Neural-network predictions (not first-principles results).

1. Ti2AlN/SiGe (001): ML-DFT-r2SCAN interface energy -0.20 J m⁻²
2. ZrGe2/CdTe (001): ML-DFT-r2SCAN interface energy 0.19 J m⁻²
3. NbS/AlP (001): ML-DFT-r2SCAN interface energy 0.44 J m⁻²
4. CoSn2 on N-terminated diamond(001): ML-DFT-r2SCAN interface energy 3.49 J m⁻²
5. LaSn3/GaSb (001): ML-DFT-r2SCAN interface energy 0.01 J m⁻²
6. Y2C on GaN(0001): ML-DFT-r2SCAN interface energy -1.29 J m⁻²
7. Y5Sn3/Cd2SeTe (001): ML-DFT-r2SCAN interface energy -1.34 J m⁻²
8. CuZn/AlAs (110): ML-DFT-r2SCAN interface energy 1.13 J m⁻²
9. Nb3Ga2/Si (111), with C segregated at the interface: ML-DFT-r2SCAN interface energy 0.88 J m⁻²
10. TiAl2/AlGaN2 (0001): ML-DFT-r2SCAN interface energy 0.22 J m⁻²
11. YIn3/InAs (001): ML-DFT-r2SCAN interface energy 0.13 J m⁻²
12. Mg2Y/diamond (110): ML-DFT-r2SCAN interface energy 3.16 J m⁻²